Task: estimate the ML-r2SCAN+rVV10 result for SrTeS₃ (Pna2₁) (remark: without LO-TO splitting).
Answer: maximum zone-center phonon frequency (no LO-TO splitting) 363 1/cm

Q: What does ML-r2SCAN give for SrIn₂Si₃O₁₀ (P2₁/m) (remark: without LO-TO splitting)?
A: The maximum zone-center phonon frequency (no LO-TO splitting) is 1095 1/cm.

Task: estimate the ML-r2SCAN+rVV10 result for InSiPS (Cmc2₁) (remark: without LO-TO splitting).
Answer: maximum zone-center phonon frequency (no LO-TO splitting) 529 1/cm

Q: What does ML-r2SCAN give for Ge6MgRu2O12 (C2/m) (remark: without LO-TO splitting)?
A: The maximum zone-center phonon frequency (no LO-TO splitting) is 825 1/cm.

Q: What does ML-r2SCAN give for Na₃Ga(BO₃)₂ (P2₁/c) (remark: without LO-TO splitting)?
A: The maximum zone-center phonon frequency (no LO-TO splitting) is 1381 1/cm.

Q: What does ML-r2SCAN give for CsCaWReO₈ (P2/c) (remark: without LO-TO splitting)?
A: The maximum zone-center phonon frequency (no LO-TO splitting) is 977 1/cm.

Task: estimate the ML-r2SCAN result for V₁₂CoGe₃ (Pm3̄m) (remark: without LO-TO splitting).
Answer: maximum zone-center phonon frequency (no LO-TO splitting) 329 1/cm

Task: estimate the ML-r2SCAN0 result for ErPtF₇ (P2₁/c) (remark: without LO-TO splitting).
Answer: maximum zone-center phonon frequency (no LO-TO splitting) 694 1/cm

Task: estimate the ML-r2SCAN result for Er(BBr₄)₃ (Fm3̄c) (remark: without LO-TO splitting).
Answer: maximum zone-center phonon frequency (no LO-TO splitting) 708 1/cm

Task: estimate the ML-r2SCAN result for CuHg₂AlS₄ (I4̄) (remark: without LO-TO splitting).
Answer: maximum zone-center phonon frequency (no LO-TO splitting) 425 1/cm

Task: estimate the ML-r2SCAN+U result for Mn₆Cu₃TcAs₄O₂₀ (P4̄3m) (remark: without LO-TO splitting).
Answer: maximum zone-center phonon frequency (no LO-TO splitting) 816 1/cm

Q: What does ML-r2SCAN give for Ce₂N₂S (I4mm) (remark: without LO-TO splitting)?
A: The maximum zone-center phonon frequency (no LO-TO splitting) is 515 1/cm.

Q: What does ML-r2SCAN give for Eu2W3O12 (C2/c) (remark: without LO-TO splitting)?
A: The maximum zone-center phonon frequency (no LO-TO splitting) is 963 1/cm.

Task: estimate the ML-r2SCAN+U result for Cs2MgF6 (Fm-3m) (remark: without LO-TO splitting).
Answer: maximum zone-center phonon frequency (no LO-TO splitting) 537 1/cm

Q: What does ML-HSE06 give for Na4Li2Sn12O27 (P4/mmm) (remark: without LO-TO splitting)?
A: The maximum zone-center phonon frequency (no LO-TO splitting) is 822 1/cm.

Q: What does ML-PBE0 give for LuZn3Hf3F21 (C2/c) (remark: without LO-TO splitting)?
A: The maximum zone-center phonon frequency (no LO-TO splitting) is 653 1/cm.

Q: What does ML-r2SCAN+U give for Mg₃Ta₂V₆CrCuO₂₀ (C2/c) (remark: without LO-TO splitting)?
A: The maximum zone-center phonon frequency (no LO-TO splitting) is 770 1/cm.

Q: What does ML-r2SCAN+rVV10 give for GaCrSe₂ (R3̄m) (remark: without LO-TO splitting)?
A: The maximum zone-center phonon frequency (no LO-TO splitting) is 264 1/cm.

Q: What does ML-r2SCAN give for barium metaniobate (BaNb₂O₆) (P4/m) (remark: without LO-TO splitting)?
A: The maximum zone-center phonon frequency (no LO-TO splitting) is 871 1/cm.

Q: What does ML-r2SCAN give for SrNb₂V₂CdO₁₂ (P2₁) (remark: without LO-TO splitting)?
A: The maximum zone-center phonon frequency (no LO-TO splitting) is 966 1/cm.

Q: What does ML-r2SCAN give for zircon-type ytterbium orthovanadate (remark: without LO-TO splitting)?
A: The maximum zone-center phonon frequency (no LO-TO splitting) is 915 1/cm.

Q: What does ML-r2SCANh give for Ba₂RaCaO₄ (I222) (remark: without LO-TO splitting)?
A: The maximum zone-center phonon frequency (no LO-TO splitting) is 465 1/cm.

Q: What does ML-r2SCAN give for AgCd₂AlSe₄ (Pmn2₁) (remark: without LO-TO splitting)?
A: The maximum zone-center phonon frequency (no LO-TO splitting) is 358 1/cm.

Q: What does ML-r2SCAN give for Bi₂RuO₆ (P4₂/mnm) (remark: without LO-TO splitting)?
A: The maximum zone-center phonon frequency (no LO-TO splitting) is 629 1/cm.